Approximate values from a learned model (not first-principles results).

crystal  space group  system  method  remark  result
aluminum gallium antimonide (AlGa2Sb3)  Cc  Al vacancy (VAl)  ML-r2SCAN+rVV10 with HSE06 band edges  further charges may be stable  (-1/0) CTL above the VBM 0.0 eV
Eu3B2S6  Aem2  -  ML-r²SCAN  -  elastic shear modulus 24 GPa
barium rhodium iridium nitride (Ba2RhIrN2)  Pmmm  -  ML-r²SCAN  -  compression modulus 102 GPa
PtAs2(110) on top of ZnF2(100)  -  -  ML-r2SCAN+rVV10 with HSE06 band edges  -  VBO (film − the substrate) 4.0 eV